# Surrogate-model predictions for real and hypothetical materials

Q: What does ML-DFT (r2SCAN) give for Al5Ti (P-62m)?
A: The stiffness coefficient c12 is 72 GPa.